Estimates for ideal, clean interfaces

Crystal  Functional  Remark  Result
Ho₂O₃(110) covered by LaCuO₃(112̄0)  surrogate r²SCAN+rVV10  this method failed a lab check: work of separation  interface separation energy 1.76 J m-2
MnPt(001) covered by TaNi₂(001)  surrogate r²SCAN+rVV10  -  interface separation energy 4.29 J m-2
AlSb(110) covered by CsS(101)  surrogate r²SCAN+rVV10  -  interface separation energy 0.64 J m-2
Pbcn FeAl3Si2(001) on R-3m LiRhO2(10-14)  surrogate r²SCAN+rVV10  this method failed a lab check: work of separation  interface separation energy 3.37 J m-2
InGaSb₂(100) [zincblende (110)] covered by Ag₂GeO₃(011)  surrogate r²SCAN+rVV10  -  interface separation energy 1.51 J m-2
Cmcm ZrGe2(010) on Pnma Ni2Si(001)  surrogate r²SCAN+rVV10  -  interface separation energy 3.54 J m-2
PtGe₂(010) covered by PdTe(101̄0)  surrogate r²SCAN+rVV10  -  interface separation energy 1.54 J m-2
I4/m Ta4N5(001) on P21/m Nb2Se3(10-1)  surrogate r²SCAN+rVV10  -  interface separation energy 1.14 J m-2
Sc(0001) on Ca-ended CaZrO3(010) (orthorhombic perovskite structure)  surrogate r²SCAN+rVV10  this method failed a lab check: a work of adhesion's change between two substrates  work of interfacial separation per unit area 1.62 J m-2
Ta₅B₆(010) covered by CuAu(101)  surrogate r²SCAN+rVV10  -  interface separation energy 3.73 J m-2
Cu₂WS₄(001) covered by VRh₃(100)  surrogate r²SCAN+rVV10  this method failed a lab check: work of separation  interface separation energy 2.22 J m-2
Mo₂GaC(101̄0) covered by MoSi₂(001)  surrogate r²SCAN+rVV10  -  interface separation energy 2.81 J m-2
Pnma NiSi(011) on Pna21 MgGeN2(100)  surrogate r²SCAN+rVV10  this method failed a lab check: work of separation  interface separation energy 3.01 J m-2
Nb₃Sn(100) covered by CoPt(101)  surrogate r²SCAN+rVV10  -  interface separation energy 3.63 J m-2
Pm-3m LaSn3(110) on I4/mcm Ta2Ni(101)  surrogate r²SCAN+rVV10  -  interface separation energy 3.16 J m-2
Fm-3m Rh2P(111) on Pnnm CaCl2(100)  surrogate r²SCAN+rVV10  this method failed a lab check: work of separation  interface separation energy 0.45 J m-2
Fm-3m Th(111) on P63/mmc Ta2GaC(0001)  surrogate r²SCAN+rVV10  -  interface separation energy 3.65 J m-2
Fm-3m KH(100) on P63mc BeO(11-20)  surrogate r²SCAN+rVV10  -  interface separation energy 0.25 J m-2
Pm-3m Ti3AlN(111) on P21/m HfTe3(001)  surrogate r²SCAN+rVV10  -  interface separation energy 1.74 J m-2
TiAl₃(101) covered by Fe(110)  surrogate r²SCAN+rVV10  -  interface separation energy 4.07 J m-2
V₅Si₃(110) covered by PrMg(110)  surrogate r²SCAN+rVV10  -  interface separation energy 2.75 J m-2
Cmcm Hf3AlN(001) on Cmcm ZrSi2(010)  surrogate r²SCAN+rVV10  -  interface separation energy 3.55 J m-2
Fd-3m Pd13Te3(111) on F-43m ZnTe(111)B  surrogate r²SCAN+rVV10  this method failed a lab check: work of separation  interface separation energy 1.77 J m-2
NaAlF₄(010) covered by YCu₅(0001)  surrogate r²SCAN+rVV10  this method failed a lab check: work of separation  interface separation energy 0.42 J m-2
PbSe(100) covered by LaAsTe(101)  surrogate r²SCAN+rVV10  -  interface separation energy 0.62 J m-2
Mo₃Te₄(101̄1) covered by Ru(101̄0)  surrogate r²SCAN+rVV10  -  interface separation energy 2.17 J m-2
W(110) on Si-terminated Mo₃Si(110) (A15 structure)  surrogate r²SCAN+rVV10  this method has passed no lab check, and failed one on pairs that react  work of interfacial separation per unit area 4.35 J m-2
IrO₂(110) covered by ScSi(001)  surrogate r²SCAN+rVV10  -  interface separation energy 3.82 J m-2
ZrS₂(0001) covered by RbNdSe₂(0001)  surrogate r²SCAN+rVV10  -  interface separation energy 0.42 J m-2
TaSi₂(0001) covered by TmIn₃(111)  surrogate r²SCAN+rVV10  -  interface separation energy 2.36 J m-2
BeSe(100) covered by ZrSi(010)  surrogate r²SCAN+rVV10  this method failed a lab check: work of separation  interface separation energy 1.52 J m-2
MoSe₂(0001) covered by ZrCoBi(110)  surrogate r²SCAN+rVV10  -  interface separation energy 0.59 J m-2